Estimates for ideal, clean interfaces

orthorhombic YSi(001) on top of orthorhombic CaTiO<sub>3</sub>(010) by surrogate r²SCAN+rVV10 (remark: this method failed a lab check: work of separation) -> work of separation 1.85 J/m²
cubic Co<sub>2</sub>FeSi(111) on top of hexagonal YB<sub>2</sub>(10-10) by surrogate r²SCAN+rVV10 -> work of separation 6.45 J/m²
cubic LaS(100) on top of cubic YNi<sub>2</sub>(100) by surrogate r²SCAN+rVV10 -> work of separation 1.68 J/m²
cubic Ni(100) on top of tetragonal ZrS(001) by surrogate r²SCAN+rVV10 -> work of separation 2.53 J/m²